Machine-learning estimates, not calculations

{"compound": "R-3m Ti8C5(0001) on Pnma Nb2C(011)", "method": "ML-predicted r2SCAN+rVV10", "work of separation W_sep [J/m^2]": 4.25}
{"compound": "Sb(0001) (R-3m) on a Sr4P2O(101) (I4/mmm) substrate", "method": "ML-predicted r2SCAN+rVV10", "remark": "this method failed a lab check: work of separation", "work of separation W_sep [J/m^2]": 0.55}
{"compound": "P6/mmm ScB2(11-20) on Fm-3m CaS(100)", "method": "ML-predicted r2SCAN+rVV10", "remark": "this method failed a lab check: work of separation", "work of separation W_sep [J/m^2]": 0.97}
{"compound": "VB(010) (Cmcm) on a PdAs2(110) (Pa-3) substrate", "method": "ML-predicted r2SCAN+rVV10", "work of separation W_sep [J/m^2]": 3.55}
{"compound": "Y3Ge4(001) (Cmcm) on a ZnSnO3(11-20) (R3c) substrate", "method": "ML-predicted r2SCAN+rVV10", "remark": "this method failed a lab check: work of separation", "work of separation W_sep [J/m^2]": 2.24}
{"compound": "P6/mmm LaGa2(0001) on Fd-3m LaRu2(111)", "method": "ML-predicted r2SCAN+rVV10", "work of separation W_sep [J/m^2]": 2.89}
{"compound": "LaFeO3(100) (Pnma) on a K3OI(100) (Pm-3m) substrate", "method": "ML-predicted r2SCAN+rVV10", "work of separation W_sep [J/m^2]": 1.35}
{"compound": "ScAl3(100) (Pm-3m) on a TmAu(100) (Pm-3m) substrate", "method": "ML-predicted r2SCAN+rVV10", "work of separation W_sep [J/m^2]": 2.64}